| Crystal | Symmetry | Functional | Electron-phonon resistivity at 300 K [micro-ohm cm] |
|---|---|---|---|
| Mg3Zn5 | No. 66 | ML-DFT (PBEsol) | 10.0 |
| Ca4PdNi3 | No. 25 | ML-DFT (r2SCAN) | 19.2 |